LiCN5H2 (P21/c) by ML-DFT-HSE06 => clamped-ion dielectric permittivity ε(∞) 2.6
Sm4O4Se3 (Amm2) by ML-DFT-r2SCAN => clamped-ion dielectric permittivity ε(∞) 7.5
Ag3AsO3 (R3c) by ML-DFT-r2SCAN => optical dielectric constant calculated with r2SCAN 5.7
Ca2Al2B2Se8O23 (Fmmm) by ML-DFT-r2SCAN => clamped-ion dielectric permittivity ε(∞) 3.2
K5AuO4 (C2/m) by ML-DFT-r2SCAN => optical dielectric constant calculated with r2SCAN 3.2
CaLuAgTe3 (P21/m) by ML-DFT-HSE06 => clamped-ion dielectric permittivity ε(∞) 8.0
MgZn7Mo8Se32 (Cmmm) by ML-DFT-r2SCAN => clamped-ion dielectric permittivity ε(∞) 9
Cu2Bi2SiS6 (Cc) by ML-DFT-r2SCAN => optical dielectric constant calculated with r2SCAN 10
In2SnGe9PdS16 (P1) by ML-DFT-r2SCAN => optical dielectric constant calculated with r2SCAN 9
CsRb2MoO5 (I4/mcm) by ML-r²SCAN+U and HSE06 => clamped-ion dielectric permittivity ε(∞) 2.7
La2CaTiO6 (R-3) by ML-DFT-HSE06 => clamped-ion dielectric permittivity ε(∞) 4.3
BaAgTeF (P4/mmm) by ML-DFT-r2SCAN => optical dielectric constant calculated with r2SCAN 5.8
CuCdAlS3 (Cm) by ML-DFT-HSE06 => clamped-ion dielectric permittivity ε(∞) 5.4
MnGe2S6 (C2) by ML-DFT-HSE06 => clamped-ion dielectric permittivity ε(∞) 7.7
FeMn(SO4)(OH) (P21/c) by ML-r²SCAN+U and HSE06 => clamped-ion dielectric permittivity ε(∞) 3.0
ThCO4 (I41/amd) by ML-DFT-r2SCAN => clamped-ion dielectric permittivity ε(∞) 3.6
InPF6 (R-3m) by ML-DFT-r2SCAN => clamped-ion dielectric permittivity ε(∞) 2.3
Sr2PdZrO6 (Fm-3m) by ML-DFT-HSE06 => clamped-ion dielectric permittivity ε(∞) 5.2
MgMoSeF5 (P-1) by ML-r²SCAN+U and HSE06 => clamped-ion dielectric permittivity ε(∞) 3.0
GaAsSe2S (P21/c) by ML-DFT-r2SCAN => optical dielectric constant calculated with r2SCAN 7.0
Cd2TeO3 (P21/c) by ML-DFT-HSE06 => clamped-ion dielectric permittivity ε(∞) 4.7
Sr4Sc3CrO10 (C2/m) by ML-DFT-HSE06 => clamped-ion dielectric permittivity ε(∞) 3.9
RbSiSnGeP3 (C2) by ML-DFT-HSE06 => clamped-ion dielectric permittivity ε(∞) 7.1
Tl2CuF8 (C2/m) by ML-r²SCAN and HSE06 => clamped-ion dielectric permittivity ε(∞) 2.8
Al2Ti2SnGeSiO13 (P3) by ML-DFT-r2SCAN => optical dielectric constant calculated with r2SCAN 3.8
TlPbTiTaS6 (P21/m) by ML-DFT-r2SCAN => clamped-ion dielectric permittivity ε(∞) 10
LiBeTiNbO6 (Pc) by ML-DFT-HSE06 => clamped-ion dielectric permittivity ε(∞) 4.6
Co4Pa2O9 (P-3) by ML-DFT-HSE06 => clamped-ion dielectric permittivity ε(∞) 4.5
InFeTe3 (Cc) by ML-DFT-r2SCAN => optical dielectric constant calculated with r2SCAN 11
KLiTm6Mg3S13 (R3m) by ML-DFT-r2SCAN => optical dielectric constant calculated with r2SCAN 4.7
CsSmTe2 (P63/mmc) by ML-DFT-r2SCAN => optical dielectric constant calculated with r2SCAN 5.9
RbNaTe5 (Cm) by ML-HSEsol => clamped-ion dielectric permittivity ε(∞) 12